Q: What does ML-HSE06 give for the calcium lanthanum tin sulfide Ca3La3SnS8 (Fmm2)?
A: The predicted bandgap energy is 0.06 eV.

Task: estimate the ML-HSE06 result for the palladium zinc silicide Pd8ZnSi2 (C2/m).
Answer: predicted bandgap energy 0.00 eV

Q: What does ML-HSE06 give for Ir2Sn3 intermetallic (Pbcn)?
A: The predicted bandgap energy is 0.00 eV.

Q: What does ML-HSE06 give for CoCu4Si2S7 (Pm)?
A: The predicted bandgap energy is 1.61 eV.

Task: estimate the ML-HSE06 result for LaDyO2Cl2 (P4/nmm) (remark: 4f levels left out).
Answer: predicted bandgap energy 5.87 eV

Q: What does ML-HSE06 give for KSiH35C28O14 (P21/m)?
A: The predicted bandgap energy is 3.96 eV.

Q: What does ML-HSE06 give for the magnesium mercury telluride MgHgTe2 (Pmna)?
A: The predicted bandgap energy is 1.74 eV.

Q: What does ML-HSE06 give for the barium calcium molybdenum oxide BaCa2MoO6 (C2/m)?
A: The predicted bandgap energy is 3.72 eV.